Formula  Space group  System  Method  Remark  ε(+/0) − Ev [eV]
CaSe (calcium selenide)  Fm-3m, cubic  Li at an interstitial site (Li_{i})  ML-r²SCAN+rVV10 with HSE06 band edges  further charges may be stable  2.93
Bi7GaSb8O32  C2, monoclinic  O-site vacancy (V_{O})  ML-DD-RSH-CAM  further charges may be stable  3.17
CaIn2O4 (calcium indate)  Fd-3m, cubic  Sn substituting for In (Sn_{In})  ML-HSE  further charges may be stable  3.57
Si2Te3 (silicon telluride)  R-3, rhombohedral  Te-site vacancy (V_{Te})  ML-r²SCAN+rVV10 with HSE06 band edges  further charges may be stable  0.15
Fe5SrO6  C2/m  Tm on Sr's site  ML-r²SCAN with HSE06 band edges  further charges may be stable; 4f levels left out  2.27
ZrGeS2O2  R3, rhombohedral  I substituting for S (I_{S})  ML-r²SCAN+rVV10 with HSE06 band edges  further charges may be stable  2.76
AlNbO4 (aluminum niobate)  C2/m, monoclinic  Cl substituting for O (Cl_{O})  ML-HSE  further charges may be stable  4.08
Ba3In2P4  Pnnm, orthorhombic  native In interstitial (In_{i})  ML-r²SCAN+rVV10 with HSE06 band edges  further charges may be stable  1.16
As2SeS2  P21/c, monoclinic  W substituting for As (W_{As})  ML-r²SCAN+rVV10 with HSE06 band edges  further charges may be stable  0.92
K3Sc3ZrSe8  R-3m  Co on Sc's site  ML-r²SCAN with HSE06 band edges  further charges may be stable  0.23
La2YGa3O9  P3c1, trigonal  O-site vacancy (V_{O})  ML-r²SCAN with HSE06 band edges  further charges may be stable  3.63
Bi2W3O12  P21/c, monoclinic  Tm substituting for W (Tm_{W})  ML-HSE  further charges may be stable; 4f levels left out  0.79